a Ni3Si contact on AlSb(110) was studied in ML-r²SCAN with HSE06 band edges (remark: this method failed a lab check), where its electron barrier equals 0.86 eV. Within ML-r²SCAN with HSE06 band edges, a TiRu contact on H-terminated diamond(110) (remark: this method failed a lab check) is found to have an electron barrier of 4.78 eV. Within ML-r²SCAN with HSE06 band edges, TiAl2 on Si(110) (remark: this method failed a lab check) is found to have an electron barrier of 0.31 eV. Within ML-r²SCAN with HSE06 band edges, Lu5Si3 on GaAs(001) (remark: this method failed a lab check) is found to have an electron barrier of 0.29 eV.